Estimates for ideal, clean interfaces

Within surrogate r2SCAN+rVV10, cubic TmMg (100) on a fcc Al (100) substrate is found to have a work of separation of 2.5 J/m².
Within surrogate r2SCAN+rVV10, R-3m NaHoS2(0001) on Fm-3m CaF2(111) is found to have a work of separation of 0.5 J/m².
orthorhombic perovskite NaMgF3 (101) on an orthorhombic Rb2S3 (010) substrate was studied in surrogate r2SCAN+rVV10, where its work of separation equals 0.7 J/m².
Within surrogate r2SCAN+rVV10, hexagonal MoC (10-10) on an orthorhombic InVO4 (011) substrate (remark: this method failed a lab check: work of separation) is found to have a work of separation of 1.3 J/m².
Within surrogate r2SCAN+rVV10, P63/mmc Ti2AlC(0001) on Fm-3m PaN(111) is found to have a work of separation of 3.5 J/m².
Within surrogate r2SCAN+rVV10, rhombohedral NiS (11-20) on an orthorhombic BaTiO3 (100) substrate (remark: this method failed a lab check: work of separation) is found to have a work of separation of 0.8 J/m².
orthorhombic MoP2 (010) on an ε-GaSe (0001) substrate was studied in surrogate r2SCAN+rVV10 (remark: this method failed a lab check: work of separation), where its work of separation equals 0.3 J/m².
hexagonal Mo2GaC (0001) on a hexagonal Zr5Ge3 (0001) substrate was studied in surrogate r2SCAN+rVV10, where its work of separation equals 4.4 J/m².
Within surrogate r2SCAN+rVV10, cubic BAs (110) on a cubic Li3Sb (110) substrate is found to have a work of separation of 1 J/m².
Mg(0001) on V-ended V2AlC(0001) (211 MAX structure) was studied in surrogate r2SCAN+rVV10 (remark: this method has passed no lab check, and failed one on pairs that react), where its work of separation equals 2.7 J/m².
Within surrogate r2SCAN+rVV10, tetragonal InBi (102) on a cubic ZrO2 (110) substrate (remark: this method failed a lab check: work of separation) is found to have a work of separation of 0.6 J/m².
zinc-blende AlSb (100) on a cubic CuI (100) substrate was studied in surrogate r2SCAN+rVV10, where its work of separation equals 1 J/m².